# ML estimates for materials that may not exist (not first-principles results)

Compound	Symmetry	System	Functional	Enthalpy of dissolution of the solute from its elemental form [eV]
rhombohedral V	R$\bar{3}$m	dilute Sc solute	ML-r2SCAN+rVV10	1.29